Estimates, from a fitted model

Columns: ML-estimated relative permittivity; ML-estimated coefficient of thermal conductivity [W/mK]
Cs1 Nd1 O7 Sb2 | 15 1.85
S0.025Ti0.225Zr0.25Hf0.25Sn0.25O2 | 27 2.70
Be0.9Co0.1S | 9 8.2
Ca2 La6 O15 Ti2 | 39 1.58
Eu1 Nb1 O6 Ti1 [Pnma] | 36 2.63
TmCr0.98Fe0.02O3 [Pnma] | 19 4.07
Ca3SrNb2O9 [P-3m1] | 26 2.15
thallous pyrophosphate [P-3m1] | 17 1.34
Cs1 Fe3 O21 S8 | 6.7 2.24
Gd1 O6 Se1 Ta1 | 17 2.07
Al3 Ba4 Er1 O10 [Cm] | 14 1.44
As2 Lu1 S4 | 17 1.46
InCrF6 [Fm-3m] | 5.2 3.43
Ce1 O8 Tl3 Zr1 | 29 1.46
NaH2(ClO3)3 [P1] | 5.3 1.45
Ca4 Ga6 O16 Se1 | 10 2.70